Machine-learning estimates, not calculations

We ran surrogate r²SCAN+rVV10 on a Nb2B3(111)/FeNi(101) junction and found that its work of interfacial separation is 3.78 J m-2.
We ran surrogate r²SCAN+rVV10 on R-3m KHoS2(10-11) on P-3m1 La2O2Se(0001) and found that its work of interfacial separation is 0.49 J m-2.
We ran surrogate r²SCAN+rVV10 on a Pt2Te3(0001)/Hf3Al3C5(0001) junction and found that its work of interfacial separation is 1.6 J m-2.
We ran surrogate r²SCAN+rVV10 on a MoSi2(110)/ThRh3(111) junction and found that its work of interfacial separation is 3.85 J m-2.
We ran surrogate r²SCAN+rVV10 on a cubic CuI(110)/MgAl2O4(110) junction and found that its work of interfacial separation is 0.65 J m-2.
We ran surrogate r²SCAN+rVV10 on a SiTe2(0001)/PbS(111) junction (remark: this method failed a lab check: work of separation) and found that its work of interfacial separation is 0.23 J m-2.
When the Zn(0001)–GaN(11−20) interface is calculated with surrogate r²SCAN+rVV10 (remark: this method failed its lab check), the work of separation (WoS) is 1.31 J m-2.
We ran surrogate r²SCAN+rVV10 on a CuRhO2(10-14)/SiGe(110) junction and found that its work of interfacial separation is 2.71 J m-2.